Properties predicted by machine learning for real and hypothetical materials:

VNp7As16O56 [P-1] was studied in ML-r2SCAN+U, where its min(E_non-FM) − E_FM equals -1 meV per magnetic atom.
Within ML-r2SCAN+U, Mo7Zn16CuO48 [C2/m] is found to have a min(E_non-FM) − E_FM of -1 meV per magnetic atom.
ZrNiSn2 [P4/nmm] was studied in ML-r2SCAN, where its min(E_non-FM) − E_FM equals -2 meV per magnetic atom.
Within ML-r2SCAN+U, Fe7NpP8O32 [Pm] is found to have a min(E_non-FM) − E_FM of -30 meV per magnetic atom.